A fitted model's guesses for real and hypothetical materials.

ML-HSE06 + spin-orbit coupling gives the interface of InAs0.9375Sb0.0625 with Hg0.375Zn0.0625Mg0.5625Se, coherently strained to (001)-oriented InP (remark: this method failed a lab check) a valence band step from Hg0.375Zn0.0625Mg0.5625Se to InAs0.9375Sb0.0625 of 1.11 eV.
ML-HSE06 + spin-orbit coupling predicts that In0.3125Ga0.6875Sb/In0.5625Ga0.4375As0.25Sb0.75 on InAs(001) (remark: this method failed a lab check) has a valence band step from In0.5625Ga0.4375As0.25Sb0.75 to In0.3125Ga0.6875Sb of 0.11 eV.
ML-HSE06 + spin-orbit coupling gives the interface of Ge with Si0.28125Ge0.59375Sn0.125, coherently strained to (001)-oriented GaAs (remark: this method failed a lab check) a valence band step from Si0.28125Ge0.59375Sn0.125 to Ge of 0.00 eV.
ML-HSE06 + spin-orbit coupling gives the interface of AlP0.5Sb0.5 with In0.5Al0.5As0.875Sb0.125, coherently strained to (001)-oriented InAs0.25P0.75 (remark: this method failed a lab check) a valence band step from In0.5Al0.5As0.875Sb0.125 to AlP0.5Sb0.5 of 0.02 eV.
ML-HSE06 + spin-orbit coupling gives the interface of In0.6875Ga0.3125As with Si0.03125Ge0.96875, coherently strained to (001)-oriented InP (remark: this method failed a lab check) a valence band step from Si0.03125Ge0.96875 to In0.6875Ga0.3125As of -0.55 eV.
ML-HSE06 + spin-orbit coupling gives the interface of In0.125Al0.875N with In0.1875Ga0.8125N, coherently strained to (10−10)-oriented CdO (remark: this method failed a lab check) a valence band step from In0.1875Ga0.8125N to In0.125Al0.875N of -0.39 eV.
ML-HSE06 + spin-orbit coupling gives the interface of Zn0.25Cd0.75Se with In0.375Al0.3125Ga0.3125As, coherently strained to (001)-oriented In0.375Al0.625Sb (remark: this method failed a lab check) a valence band step from In0.375Al0.3125Ga0.3125As to Zn0.25Cd0.75Se of -0.75 eV.
ML-HSE06 + spin-orbit coupling predicts that the interface of InAs0.75P0.25 with Al0.5Ga0.5As, coherently strained to (001)-oriented ZnSe (remark: this method failed a lab check) has a valence band step from Al0.5Ga0.5As to InAs0.75P0.25 of 0.49 eV.
ML-HSE06 + spin-orbit coupling gives the interface of In0.5Al0.5As with GaSb, coherently strained to (001)-oriented InP (remark: this method failed a lab check) a valence band step from GaSb to In0.5Al0.5As of -1.14 eV.
ML-HSE06 + spin-orbit coupling gives the interface of In0.3125Ga0.6875As with In0.5625Ga0.4375Sb, coherently strained to (001)-oriented InP (remark: this method failed a lab check) a valence band step from In0.5625Ga0.4375Sb to In0.3125Ga0.6875As of -0.94 eV.
ML-HSE06 + spin-orbit coupling gives the interface of Al0.625Ga0.375As0.625P0.375 with In0.1875Al0.8125As0.875P0.125, coherently strained to (110)-oriented GaAs0.8125Sb0.1875 (remark: this method failed a lab check) a valence band step from In0.1875Al0.8125As0.875P0.125 to Al0.625Ga0.375As0.625P0.375 of 0.08 eV.
ML-HSE06 + spin-orbit coupling gives the interface of AlAs0.4375Sb0.5625 with Hg0.375Mg0.625S0.9375Se0.0625, coherently strained to (001)-oriented MgSe0.9375Te0.0625 (remark: this method failed a lab check) a valence band step from Hg0.375Mg0.625S0.9375Se0.0625 to AlAs0.4375Sb0.5625 of 1.47 eV.
ML-HSE06 + spin-orbit coupling predicts that the interface of Al0.125Ga0.875As with AlAs, coherently strained to (001)-oriented GaP0.875Sb0.125 (remark: this method failed a lab check) has a valence band step from AlAs to Al0.125Ga0.875As of 0.53 eV.
ML-HSE06 + spin-orbit coupling predicts that the interface of Al0.4375Ga0.5625As with Ge, coherently strained to (001)-oriented Si0.75Ge0.25 (remark: this method failed a lab check) has a valence band step from Ge to Al0.4375Ga0.5625As of -0.85 eV.
ML-HSE06 + spin-orbit coupling gives the interface of In0.875Ga0.125As0.8125P0.1875 with InAs0.6875P0.3125, coherently strained to (001)-oriented GaAs (remark: this method failed a lab check) a valence band step from InAs0.6875P0.3125 to In0.875Ga0.125As0.8125P0.1875 of 0.03 eV.
ML-HSE06 + spin-orbit coupling gives the interface of In0.875Al0.125As0.0625Sb0.9375 with In0.625Al0.3125Ga0.0625As0.75P0.25, coherently strained to (001)-oriented InP (remark: this method failed a lab check) a valence band step from In0.625Al0.3125Ga0.0625As0.75P0.25 to In0.875Al0.125As0.0625Sb0.9375 of 1.28 eV.
ML-HSE06 + spin-orbit coupling gives GaAs0.3125Sb0.6875/Al0.875Ga0.125As0.9375Sb0.0625 on AlSb(110) (remark: this method failed a lab check) a valence band step from Al0.875Ga0.125As0.9375Sb0.0625 to GaAs0.3125Sb0.6875 of 0.59 eV.
ML-HSE06 + spin-orbit coupling gives In0.125Al0.5Ga0.375Sb/Zn0.1875Mg0.8125Se0.5Te0.5 on GaSb(001) (remark: this method failed a lab check) a valence band step from Zn0.1875Mg0.8125Se0.5Te0.5 to In0.125Al0.5Ga0.375Sb of 1.54 eV.
ML-HSE06 + spin-orbit coupling gives the interface of In0.5625Ga0.4375P with Sn, coherently strained to (001)-oriented Si0.5Ge0.5 (remark: this method failed a lab check) a valence band step from Sn to In0.5625Ga0.4375P of -1.02 eV.
ML-HSE06 + spin-orbit coupling predicts that the interface of In0.25Al0.0625Ga0.6875As with AlAs0.0625P0.75Sb0.1875, coherently strained to (001)-oriented GaAs (remark: this method failed a lab check) has a valence band step from AlAs0.0625P0.75Sb0.1875 to In0.25Al0.0625Ga0.6875As of 0.51 eV.
ML-HSE06 + spin-orbit coupling predicts that the interface of Zn0.6875Cd0.3125Se with MgS, coherently strained to (001)-oriented Si0.875Ge0.125 (remark: this method failed a lab check) has a valence band step from MgS to Zn0.6875Cd0.3125Se of 1.75 eV.
ML-HSE06 + spin-orbit coupling predicts that the interface of Ge with Si0.8125Ge0.1875, coherently strained to (001)-oriented Al0.9375Ga0.0625As (remark: this method failed a lab check) has a valence band step from Si0.8125Ge0.1875 to Ge of 0.51 eV.
ML-HSE06 + spin-orbit coupling predicts that the interface of In0.25Ga0.75As0.1875Sb0.8125 with GaAs0.125Sb0.875, coherently strained to (110)-oriented MgS0.625Te0.375 (remark: this method failed a lab check) has a valence band step from GaAs0.125Sb0.875 to In0.25Ga0.75As0.1875Sb0.8125 of 0.05 eV.
ML-HSE06 + spin-orbit coupling gives In0.5625Al0.1875Ga0.25As0.8125P0.1875/Al0.875Ga0.125As on In0.0625Ga0.9375As(001) (remark: this method failed a lab check) a valence band step from Al0.875Ga0.125As to In0.5625Al0.1875Ga0.25As0.8125P0.1875 of 0.45 eV.
ML-HSE06 + spin-orbit coupling predicts that the interface of InAs0.6875P0.3125 with Zn0.3125Cd0.6875Se, coherently strained to (001)-oriented InP (remark: this method failed a lab check) has a valence band step from Zn0.3125Cd0.6875Se to InAs0.6875P0.3125 of 0.76 eV.
ML-HSE06 + spin-orbit coupling predicts that the interface of AlAs0.4375P0.5625 with Al0.8125Ga0.1875Sb, coherently strained to (110)-oriented InAs0.3125P0.6875 (remark: this method failed a lab check) has a valence band step from Al0.8125Ga0.1875Sb to AlAs0.4375P0.5625 of -1.01 eV.
ML-HSE06 + spin-orbit coupling gives Al0.125Ga0.875Sb/Al0.5Ga0.5As0.5Sb0.5 on GaSb(110) (remark: this method failed a lab check) a valence band step from Al0.5Ga0.5As0.5Sb0.5 to Al0.125Ga0.875Sb of 0.34 eV.
ML-HSE06 + spin-orbit coupling gives the interface of Si0.75Ge0.25 with Si0.96875Sn0.03125, coherently strained to (001)-oriented GaP (remark: this method failed a lab check) a valence band step from Si0.96875Sn0.03125 to Si0.75Ge0.25 of 0.12 eV.
ML-HSE06 + spin-orbit coupling gives the interface of In0.0625Al0.5Ga0.4375As with AlAs0.625Sb0.375, coherently strained to (110)-oriented GaAs (remark: this method failed a lab check) a valence band step from AlAs0.625Sb0.375 to In0.0625Al0.5Ga0.4375As of -0.41 eV.
ML-HSE06 + spin-orbit coupling gives the interface of AlAs0.75Sb0.25 with GaP, coherently strained to (110)-oriented AlP (remark: this method failed a lab check) a valence band step from GaP to AlAs0.75Sb0.25 of 0.67 eV.
ML-HSE06 + spin-orbit coupling predicts that the interface of AlP with GaAs0.375P0.625, coherently strained to (001)-oriented InP (remark: this method failed a lab check) has a valence band step from GaAs0.375P0.625 to AlP of -0.66 eV.
ML-HSE06 + spin-orbit coupling predicts that the interface of Hg0.375Cd0.625Se with Al0.9375Ga0.0625As0.375Sb0.625, coherently strained to (001)-oriented GaP0.25Sb0.75 (remark: this method failed a lab check) has a valence band step from Al0.9375Ga0.0625As0.375Sb0.625 to Hg0.375Cd0.625Se of -0.61 eV.